Estimated by a model fitted to DFT

rhombohedral AlLaO3 [R-3c], vacancy–Cd defect pair (VO–CdLa) | surrogate HSE06 | binding energy (positive if they attract) (Cd_La(-1) + v_O(+1) → Cd_La–v_O(0)) 0.5 eV
w-AlN, P–Ba defect pair (PN–BaAl) | ML-estimated HSE06 | binding energy (positive if they attract) (Ba_Al(+1) + P_N(0) → Ba_Al–P_N(+1)) 1.52 eV
wurtzite GaN [P63mc], W–Mg defect pair (WGa–MgGa) | estimated HSE06 | binding energy (positive if they attract) (Mg_Ga(-1) + W_Ga(+1) → Mg_Ga–W_Ga(0)) 0.56 eV
monoclinic HfO2 [P21/c], F on O's site next to interstitial Co | ML-predicted HSE06 | binding energy (positive if they attract) (F_O(+1) + Co_i(0) → F_O–Co_i(+1)) 0.15 eV
4H-CSi, S–S defect pair (SC–SC) | ML-HSE06 | binding energy (positive if they attract) (S_C(0) + S_C(0) → S_C–S_C(0)) 0.27 eV
CuAu-type As2GaIn, Zn–Ca defect pair (ZnGa–CaGa), ordered alloy structure | ML-HSE06 | binding energy (positive if they attract) (Ca_Ga(-1) + Zn_Ga(-1) → Ca_Ga–Zn_Ga(-2)) -0.31 eV
zincblende GeSi, Sn–Sc defect pair (SnSi–ScGe), ordered alloy structure | ML-estimated HSE06 | binding energy (positive if they attract) (between neutral defects) 0.12 eV
c-Si, Li–Cr defect pair (Li_i–Cr_i) | estimated HSE06 | binding energy (positive if they attract) (Cr_i(+1) + Li_i(+1) → Cr_i–Li_i(+2)) -0.17 eV